{"formula": "tetragonal F6Na2Pt", "sg": "P4_2/mnm", "case": "at 300 kelvin", "xc": "ML-DFT (r2SCAN)", "isotopically pure lattice thermal conductivity [W/(m K)]": 1.97}
{"formula": "triclinic C7H16F3NO3S", "sg": "P-1", "case": "at 300 kelvin", "xc": "ML-DFT (r2SCAN)", "isotopically pure lattice thermal conductivity [W/(m K)]": 1.22}
{"formula": "beta-BrNZr", "case": "at 300 kelvin", "xc": "ML-r2SCAN+rVV10", "isotopically pure lattice thermal conductivity [W/(m K)]": 14.0}
{"formula": "tetragonal Ca4SiTe2", "sg": "I-42d", "case": "at 300 kelvin", "xc": "ML-r2SCAN+rVV10", "isotopically pure lattice thermal conductivity [W/(m K)]": 1.79}
{"formula": "Ta2CoRhSn2", "sg": "P21", "xc": "ML-DFT (r2SCAN)", "mean lattice thermal conductivity with one isotope of each element at 300 K by the Boltzmann equation in r2SCAN [W/(m K)]": 11.8}
{"formula": "orthorhombic F2O3WZn", "sg": "Cmcm", "case": "at 300 kelvin", "xc": "ML-DFT (r2SCAN)", "isotopically pure lattice thermal conductivity [W/(m K)]": 2.68}
{"formula": "SrSnSe2", "sg": "Pmc21", "case": "temperature: 300", "xc": "ML-DFT (r2SCAN)", "mean lattice thermal conductivity with one isotope of each element at 300 K by the Boltzmann equation in r2SCAN [W/(m K)]": 1.45}
{"formula": "triclinic Ca2Lu4O9Pb", "sg": "P-1", "xc": "ML-DFT (r2SCAN)", "mean lattice thermal conductivity with one isotope of each element at 300 K by the Boltzmann equation in r2SCAN [W/(m K)]": 2.66}
{"formula": "monoclinic KO8W2Yb", "sg": "C2/c", "case": "at 300 kelvin", "xc": "ML-r2SCAN+U", "isotopically pure lattice thermal conductivity [W/(m K)]": 2.60}
{"formula": "tetragonal Al2AuCuTe4", "sg": "I-42m", "xc": "ML-DFT (r2SCAN)", "mean lattice thermal conductivity with one isotope of each element at 300 K by the Boltzmann equation in r2SCAN [W/(m K)]": 1.41}
{"formula": "CsRbSiSb2", "sg": "Cm", "xc": "ML-r2SCAN+rVV10", "mean lattice thermal conductivity with one isotope of each element at 300 K by the Boltzmann equation in r2SCAN [W/(m K)]": 0.40}
{"formula": "tetragonal Ba2BiCa2SSb", "sg": "I4mm", "xc": "ML-DFT (r2SCAN)", "mean lattice thermal conductivity with one isotope of each element at 300 K by the Boltzmann equation in r2SCAN [W/(m K)]": 1.42}
{"formula": "cubic Ga2MgO4", "sg": "Fd-3m", "xc": "ML-DFT (r2SCAN)", "mean lattice thermal conductivity with one isotope of each element at 300 K by the Boltzmann equation in r2SCAN [W/(m K)]": 23.4}
{"formula": "RbMnGaC3N4", "sg": "P21", "case": "temperature: 300", "xc": "ML-DFT (r2SCAN)", "mean lattice thermal conductivity with one isotope of each element at 300 K by the Boltzmann equation in r2SCAN [W/(m K)]": 1.12}
{"formula": "cubic Mg4N12OP6", "sg": "I-43m", "case": "at 300 kelvin", "xc": "ML-DFT (r2SCAN)", "isotopically pure lattice thermal conductivity [W/(m K)]": 39}
{"formula": "cubic MgS4Y2", "sg": "Fd-3m", "case": "at 300 kelvin", "xc": "ML-DFT (r2SCAN)", "isotopically pure lattice thermal conductivity [W/(m K)]": 8.7}
{"formula": "rhombohedral GeInTe3", "sg": "R-3", "xc": "ML-r2SCAN+rVV10", "mean lattice thermal conductivity with one isotope of each element at 300 K by the Boltzmann equation in r2SCAN [W/(m K)]": 1.85}
{"formula": "Mg8V4Mo16RhO42", "sg": "I-42m", "case": "at 300 K", "xc": "ML-r2SCAN+U", "isotopically pure lattice thermal conductivity [W/(m K)]": 13.0}
{"formula": "triclinic Cd2Cr3O8Sr", "sg": "P1", "case": "at 300 kelvin", "xc": "ML-r2SCAN+U", "isotopically pure lattice thermal conductivity [W/(m K)]": 3.9}
{"formula": "YPr3O6", "sg": "P21/m", "xc": "ML-DFT (r2SCAN)", "mean lattice thermal conductivity with one isotope of each element at 300 K by the Boltzmann equation in r2SCAN [W/(m K)]": 4.0}
{"formula": "orthorhombic HgN2O6", "sg": "Ccce", "case": "at 300 kelvin", "xc": "ML-DFT (r2SCAN)", "isotopically pure lattice thermal conductivity [W/(m K)]": 1.01}
{"formula": "Sr3Ga3NbSi2O14", "sg": "P21", "xc": "ML-DFT (r2SCAN)", "mean lattice thermal conductivity with one isotope of each element at 300 K by the Boltzmann equation in r2SCAN [W/(m K)]": 1.79}
{"formula": "orthorhombic O10Sn2Zn4", "sg": "Imm2", "xc": "ML-DFT (r2SCAN)", "mean lattice thermal conductivity with one isotope of each element at 300 K by the Boltzmann equation in r2SCAN [W/(m K)]": 2.58}
{"formula": "GeP2S6", "sg": "R3", "xc": "ML-r2SCAN+rVV10", "mean lattice thermal conductivity with one isotope of each element at 300 K by the Boltzmann equation in r2SCAN [W/(m K)]": 6.0}
{"formula": "cubic ErHO", "sg": "F-43m", "case": "at 300 kelvin", "xc": "ML-DFT (r2SCAN)", "isotopically pure lattice thermal conductivity [W/(m K)]": 36}
{"formula": "orthorhombic ErScTe3", "sg": "Pnma", "case": "at 300 kelvin", "xc": "ML-DFT (r2SCAN)", "isotopically pure lattice thermal conductivity [W/(m K)]": 1.06}
{"formula": "orthorhombic La3Nd3O24WZr6", "sg": "Imma", "xc": "ML-DFT (r2SCAN)", "mean lattice thermal conductivity with one isotope of each element at 300 K by the Boltzmann equation in r2SCAN [W/(m K)]": 1.63}
{"formula": "MgCd2BeTe4", "sg": "I-4", "case": "at 300 K", "xc": "ML-r2SCAN+rVV10", "isotopically pure lattice thermal conductivity [W/(m K)]": 5.2}
{"formula": "monoclinic CuO6PtSr3", "sg": "C2/c", "case": "at 300 kelvin", "xc": "ML-DFT (r2SCAN)", "isotopically pure lattice thermal conductivity [W/(m K)]": 5.4}
{"formula": "cubic Al3C6Sc3Y2", "sg": "P2_13", "xc": "ML-r2SCAN+rVV10", "mean lattice thermal conductivity with one isotope of each element at 300 K by the Boltzmann equation in r2SCAN [W/(m K)]": 4.2}
{"formula": "orthorhombic HfLa2O5", "sg": "Cmcm", "xc": "ML-DFT (r2SCAN)", "mean lattice thermal conductivity with one isotope of each element at 300 K by the Boltzmann equation in r2SCAN [W/(m K)]": 5.5}
{"formula": "Ca2NH", "sg": "R-3m", "case": "at 300 K", "xc": "ML-DFT (r2SCAN)", "isotopically pure lattice thermal conductivity [W/(m K)]": 9.7}